# Values estimated by a neural network for materials that may not exist

When Al with Li in solid solution (500 K) is calculated with ML-r²SCAN, the free energy of solute segregation to grain boundaries is -0.22 eV.

When the (101) surface of Ba4 Cu3 Li3 in I4/mcm, no. 140 is calculated with ML-r²SCAN, the surface energy per unit area is 0.42 J m⁻².

When Co1 I1 Na1 O6 in Amm2, no. 38 (temp. 300 K) is calculated with ML-r²SCAN, the κL (isotopically pure) is 6.3 W/(m·K).

When Ge64 Pd1 in R-3m, no. 166 is calculated with ML-r²SCAN, the estimated band gap is 0.00 eV.